Estimates for ideal, clean interfaces

Task: estimate the estimated r²SCAN+rVV10 result for Ta(110)/Ac(100).
Answer: work of separation 2.4 J/m²

Task: estimate the estimated r²SCAN+rVV10 result for NbSe3(001)/Sr3SiO5(110) (remark: this method failed a lab check: work of separation).
Answer: work of separation 0.74 J/m²

Task: estimate the estimated r²SCAN+rVV10 result for an Ag(001) coating on Ta-terminated Ta2N(0001) (remark: this method has passed no lab check, and failed one on pairs that react).
Answer: work of separation 3.32 J/m²

Q: What does estimated r²SCAN+rVV10 give for Pt2Ge(10-11)/AgBr(110) (remark: this method failed a lab check: work of separation)?
A: The work of separation is 1.17 J/m².

Task: estimate the estimated r²SCAN+rVV10 result for Fd-3m Mg2GeO4(110) on R-3m Ba3Nb2O8(01-12).
Answer: work of separation 1.94 J/m²

Q: What does estimated r²SCAN+rVV10 give for B13C2(01-12)/Bi2GeO5(100) (remark: this method failed a lab check: work of separation)?
A: The work of separation is 3.45 J/m².

Task: estimate the estimated r²SCAN+rVV10 result for TiAl3(001)/PdCu3(111).
Answer: work of separation 3.64 J/m²

Q: What does estimated r²SCAN+rVV10 give for P4132 Nb3Al2C(100) on Pm-3m CoAl(110)?
A: The work of separation is 3.66 J/m².

Q: What does estimated r²SCAN+rVV10 give for P63mc Ru7B3(0001) on P63/mmc MoTe2(0001) (remark: this method failed a lab check: work of separation)?
A: The work of separation is 1.74 J/m².

Task: estimate the estimated r²SCAN+rVV10 result for TaB2(10-12)/Co2MnGa(100).
Answer: work of separation 4.69 J/m²

Q: What does estimated r²SCAN+rVV10 give for TmAu(100)/Ca2Sn(100) (remark: this method failed a lab check: work of separation)?
A: The work of separation is 1.68 J/m².

Q: What does estimated r²SCAN+rVV10 give for R-3m SrSn2As2(0001) on Pm-3m NiAl(110)?
A: The work of separation is 1.04 J/m².

Q: What does estimated r²SCAN+rVV10 give for hexagonal La(0001)/PdTe2(0001)?
A: The work of separation is 2.42 J/m².

Q: What does estimated r²SCAN+rVV10 give for FeAl6(100)/tetragonal GeO2(110) (remark: this method failed a lab check: work of separation)?
A: The work of separation is 1.7 J/m².

Task: estimate the estimated r²SCAN+rVV10 result for K2PdCl6(111)/MgGeP2(100).
Answer: work of separation 0.77 J/m²

Task: estimate the estimated r²SCAN+rVV10 result for PtSn2(111)/KZnF3(110) (remark: this method failed a lab check: work of separation).
Answer: work of separation 0.43 J/m²

Task: estimate the estimated r²SCAN+rVV10 result for TiN(100)/Cs(110).
Answer: work of separation 0.35 J/m²

Q: What does estimated r²SCAN+rVV10 give for Pm-3m ScPt(110) on Pm-3m Cu3Au(110)?
A: The work of separation is 2.88 J/m².

Q: What does estimated r²SCAN+rVV10 give for BaMg2As2(0001)/hexagonal Si3N4(10-10)?
A: The work of separation is 2.12 J/m².

Task: estimate the estimated r²SCAN+rVV10 result for Au(111)/Cs(110).
Answer: work of separation 1.13 J/m²

Q: What does estimated r²SCAN+rVV10 give for FePt(001)/AlAs(110) (remark: this method failed a lab check: work of separation)?
A: The work of separation is 2.83 J/m².

Q: What does estimated r²SCAN+rVV10 give for Pm-3m SrMg(110) on R-3m B6P(10-11) (remark: this method failed a lab check: work of separation)?
A: The work of separation is 2.41 J/m².

Q: What does estimated r²SCAN+rVV10 give for NbGa3(112)/Cs2PbCl6(100) (remark: this method failed a lab check: work of separation)?
A: The work of separation is 0.43 J/m².

Q: What does estimated r²SCAN+rVV10 give for Cu(110)/Pd(111)?
A: The work of separation is 3.54 J/m².